Estimated by a model fitted to DFT

crystal & theory & remark & work of separation [J/m²] \\
\hline
K(110) on YF3(010) (β-YF3 structure) & ML-predicted r2SCAN+rVV10 & this method failed a lab check: a work of adhesion's change between two substrates & 0.4 \\
film of CaCu5-type ThIr5 (11-21) on hexagonal Cd (0001) & ML-predicted r2SCAN+rVV10 & - & 2.8 \\
Immm Nb3B4(001) on R-3m Y2C(10-14) & ML-predicted r2SCAN+rVV10 & - & 2.8 \\
P-3m1 PtTe2(0001) on P-3m1 PdTe2(0001) & ML-predicted r2SCAN+rVV10 & - & 0.7 \\